{"compound": "film of Gd2Ti2O7(100) on Al(100)", "method": "ML-r2SCAN+rVV10", "remark": "this method failed a lab check", "ideal work of separation [J/m²]": 1.39}
{"compound": "WFe14Zn", "space_group": "Cmmm, orthorhombic", "method": "ML-DFT-r2SCAN", "predicted band gap Eg [eV]": 0.00}
{"compound": "junction between K0.5Ag0.5NbO3 and SrZr0.5Sn0.5O3, coherently strained to (001)-oriented Sr0.5Pb0.5HfO3", "method": "an ML model of a dielectric-dependent hybrid + spin-orbit coupling", "remark": "this method failed a lab check", "conduction band offset of SrZr0.5Sn0.5O3 with respect to K0.5Ag0.5NbO3 [eV]": 3.04}
{"compound": "Pb2YTaO6", "space_group": "P2/c, monoclinic", "system": "T/K = 300", "method": "ML-DFT-r2SCAN", "lattice thermal conductivity κ_pure of isotopically pure material [W/m·K]": 1.31}
{"compound": "Mo2SeS3", "space_group": "P3m1, trigonal", "system": "niobium replacing molybdenum", "method": "ML-r2SCAN+rVV10 with HSE06 band edges", "remark": "further charges may be stable", "(1−/0) acceptor level above the valence band [eV]": 0.07}
{"compound": "NaCaIrH6", "space_group": "F-43m, cubic", "method": "ML-DFT-r2SCAN", "effective mass (holes) [m₀]": 20.7}
{"compound": "Sr5Ca4Hg2Sb2P10", "space_group": "P-43m, cubic", "method": "ML-DFT-r2SCAN", "r2SCAN high-frequency relative permittivity": 9.9}
{"compound": "PdSi(111)/Mo(110) interface", "method": "ML-r2SCAN+rVV10", "remark": "this method failed a lab check", "ideal work of separation [J/m²]": 3.98}
{"compound": "a-Zr0.95Y0.05O1.975", "method": "ML-DFT-r2SCAN", "remark": "a learned potential made the glass", "static dielectric constant": 24.0}
{"compound": "YMg3AsP2", "space_group": "C2/m, monoclinic", "system": "(001) facet, from the bulk band edges", "method": "ML-r2SCAN+rVV10", "ionization energy [eV]": 4.02}
{"compound": "Ba2SnTe4", "space_group": "Pnma, orthorhombic", "method": "ML-r2SCAN+rVV10", "formation energy [eV per atom]": -1.26}
{"compound": "Sr2Ca2Zn14SnTe24", "space_group": "P-1", "method": "ML-r2SCAN+rVV10", "modulus of rigidity (G) [GPa]": 16.5}
{"compound": "U8PtCu2Fe", "space_group": "Pmmm, orthorhombic", "system": "(011) facet", "method": "ML-DFT (LDA)", "E_surf [J/m²]": 2.11}
{"compound": "CaNiPd6", "space_group": "Fm-3m, cubic", "system": "(110) facet", "method": "ML-DFT-r2SCAN", "work function Φ [eV]": 4.06}
{"compound": "TiS2", "space_group": "P-3m1, trigonal", "system": "interstitial lithium atom", "method": "ML-r2SCAN+rVV10 with HSE06 band edges", "remark": "further charges may be stable", "(0/1+) donor level above the valence band [eV]": 0.59}
{"compound": "Mo3Ge/Si(111) metal-semiconductor junction", "method": "ML-DFT-r2SCAN", "energy per unit interface area [J/m²]": 0.93}
{"compound": "C49-type TiSi2(111)/Ni(111) interface", "method": "ML-r2SCAN+rVV10", "remark": "this method failed a lab check", "ideal work of separation [J/m²]": 3.94}
{"compound": "AlHf on top of amorphous HfSiO4", "method": "ML-DFT-r2SCAN", "remark": "a learned potential made the glass", "unrelaxed Wad [J/m²]": 1.88}
{"compound": "Ta5NbRu4", "space_group": "C2/m", "system": "(201) surface", "method": "ML-DFT-r2SCAN", "work function Φ [eV]": 4.01}
{"compound": "MgBeS2", "space_group": "P3m1, trigonal", "system": "beryllium–magnesium anti-site defect pair, charge: 0", "method": "ML-DFT-r2SCAN", "energy cost of swapping two nearby atoms [eV]": -0.24}
{"compound": "a-MgZrOxNy (Mg:Zr = 54:46, O:N = 50:50)", "method": "ML-r2SCAN+rVV10", "remark": "a learned potential made the glass", "energy of formation from the elements [eV per atom]": -2.25}
{"compound": "BaZrO3/Sr0.5Pb0.5Zr0.75Ti0.25O3 on YScO3(001)", "method": "an ML model of a dielectric-dependent hybrid + spin-orbit coupling", "remark": "this method failed a lab check", "valence band offset of BaZrO3 with respect to Sr0.5Pb0.5Zr0.75Ti0.25O3 [eV]": -1.30}
{"compound": "Ca2NiPdO5", "space_group": "P-421m, tetragonal", "method": "ML-r2SCAN+U", "conduction-band effective mass [m₀]": 0.82}
{"compound": "Ba5Sn4", "space_group": "C2, monoclinic", "system": "(111) facet", "method": "ML-DFT-r2SCAN", "E_surf [J/m²]": 0.48}